At the ML-HSE level, Sc on N's site in Al11O15N (P1) (remark: further charges may be stable) shows a (0/+) charge transition level above the VBM of 5.07 eV.
At the ML-HSE level, Mo on V's site in AlVO4 (P-1) (remark: further charges may be stable) shows a (0/+) charge transition level above the VBM of 3.66 eV.
At the ML-r2SCAN+rVV10 with HSE06 band edges level, the Ag$_{Sn}$ defect in BaMg$_{2}$SnSe$_{4}$ (#152) (remark: further charges may be stable) shows a (0/+) charge transition level above the VBM of 0.31 eV.
According to ML-DD-RSH-CAM, interstitial Cl in Na6NCl3 (Ibca) (remark: further charges may be stable) has a (0/+) charge transition level above the VBM of 1.52 eV.
At the ML-r2SCAN with HSE06 band edges level, the Ca$_{Na}$ defect in NaZnP (#129) (remark: further charges may be stable) shows a (0/+) charge transition level above the VBM of 1.77 eV.
According to ML-r2SCAN with HSE06 band edges, the S$_{i}$ defect in Sr$_{5}$SeS$_{4}$ (#12) (remark: further charges may be stable) has a (0/+) charge transition level above the VBM of 0.28 eV.
At the ML-HSE level, the Te$_{i}$ defect in AgGaTe$_{2}$ (#122) (remark: further charges may be stable) shows a (0/+) charge transition level above the VBM of 0.20 eV.
At the ML-DD-RSH-CAM level, antisite sodium on the silver sublattice in Na4CuAgAs2 (C2/m) (remark: further charges may be stable) shows a (0/+) charge transition level above the VBM of 0.26 eV.
At the ML-r2SCAN with HSE06 band edges level, the Li$_{Mg}$ defect in olivine-type Mg$_{2}$GeSe$_{4}$ (remark: further charges may be stable) shows a (0/+) charge transition level above the VBM of 0.28 eV.
According to ML-r²SCAN, Zn vacancy in ZnO (Fm-3m) (remark: further charges may be stable) has a (0/+) charge transition level above the VBM of 0.31 eV.
At the ML-r2SCAN with HSE06 band edges level, the Ga$_{In}$ defect in ZnIn$_{2}$SnP$_{4}$ (#121) (remark: further charges may be stable) shows a (0/+) charge transition level above the VBM of 0.01 eV.
According to ML-HSE, interstitial O in CaSO4 (Pnma) (remark: further charges may be stable) has a (0/+) charge transition level above the VBM of 1.44 eV.